Estimates, from a fitted model

# ML-estimated bandgap [electron-volts]; ML-estimated compression modulus [gigapascals]; ML-estimated atomic volume [Å³]
As0.13P0.87 is 0.22, 28.3, 19.8
LiIn(GeS3)2 is 3.03, 32.1, 22
K2SnS3 is 2.84, 18.7, 29
H6Zn(TeO5)2 is 4.07, 48.7, 9.7
NaYTe2 is 2.29, 30.9, 31
Sm2TlCuSe4 is 1.39, 49.5, 26
Mg0.9Fe0.1Se is 2.77, 60, 21
KSr0.02Ca0.98I3 is 4.95, 14.7, 41
K2SrSiSe4 is 3.26, 23.7, 29
NaTm(SO4)2 is 7.36, 58, 12.5
Rb2Mo2.75S0.25Se3O16 is 3.15, 35.8, 15.5
CaAs2H2F14 (P21/c) is 7.61, 11.8, 13.3
Cu0.635Ga0.62Ge0.375Se0.1S1.9 (I-42d) is 2.26, 69, 19.8
Ba0.3Ca0.7SO4 is 8.09, 52, 13.3
In0.97Ga1.03Se3 is 2.13, 36.7, 26
BaCdGe2O6 is 3.87, 83, 14.4